Ir(111) on NaTaO3(010) (orthorhombic perovskite structure) by ML-r²SCAN+rVV10 with HSE06 band edges → n-SBH 1.0 eV
film of Pb(111) on SrHfO3(001) (orthorhombic perovskite type) by ML-r²SCAN+rVV10 with HSE06 band edges → n-SBH 2.1 eV
TiAl(101) on HfO2(210) (polar orthorhombic hafnia structure) by ML-r²SCAN+rVV10 with HSE06 band edges → n-SBH 1.8 eV
film of Cu3Au(111) on Bi2O3(010) (bismite type) by ML-r²SCAN+rVV10 with HSE06 band edges → n-SBH 1.3 eV
film of Al3Sc(111) on Y2SiO5(001) (X2 oxyorthosilicate type) by ML-r²SCAN+rVV10 with HSE06 band edges → n-SBH 2.6 eV
film of NiAl(110) on Ga2O3(010) (β-gallia structure) by ML-r²SCAN+rVV10 with HSE06 band edges → n-SBH 0.8 eV
Re(0001) on SnO2(110) (rutile structure) by ML-r²SCAN+rVV10 with HSE06 band edges → n-SBH -0.1 eV
film of Pb(001) on LiYF4(112) (scheelite type) by ML-r²SCAN+rVV10 with HSE06 band edges → n-SBH 3.8 eV
film of Au(001) on KCl(110) (rock salt type) by ML-r²SCAN+rVV10 with HSE06 band edges → n-SBH 3.4 eV
Sb(0001) on Ca-ended CaZrO3(010) (orthorhombic perovskite structure) by ML-r²SCAN+rVV10 with HSE06 band edges → n-SBH 3.3 eV
film of Sc(0001) on TiO2(101) (rutile structure) by ML-r²SCAN+rVV10 with HSE06 band edges → n-SBH 0.4 eV
film of Sb(0001) on Bi2O3(−101) (bismite type) by ML-r²SCAN+rVV10 with HSE06 band edges → n-SBH 1.9 eV